{"formula": "Au2GaHf2Sc", "sg": "Pnma", "xc": "ML-r²SCAN", "intraband plasma frequency [eV]": 2.26}